1L-Bi$_{2}$Se$_{3}$ in contact with Cu(100) by ML-r2SCAN+rVV10 with HSE06 band edges (remark: this method failed a lab check) -> Schottky barrier Φ$_{n}$ -0.80 eV
non-crystalline Te-Ge (22 at.% Ge, balance Te) by ML-HSE06 hybrid DFT (remark: a learned potential made the glass) -> estimated electronic gap not counting tail states 1.24 eV
CaY4Ge4Te (Pmmn) by ML-r2SCAN meta-GGA -> bulk elastic modulus 69 GPa
NaTaO$_{3}$/Na$_{0.5}$Ag$_{0.5}$TaO$_{3}$ heterostructure, strained to NaNbO$_{3}$ (001) by an ML model of a dielectric-dependent hybrid+SOC (remark: this method failed a lab check) -> conduction band offset ΔE$_{c}$ (positive if lower in NaTaO$_{3}$) -0.14 eV